Surrogate-model predictions

surrogate HSE run on m-hafnia, Nb(Hf)–Nb(Hf) pair (remark: shallow levels aren't counted) finished: E(1+/2+) - E_VBM = 3.51 eV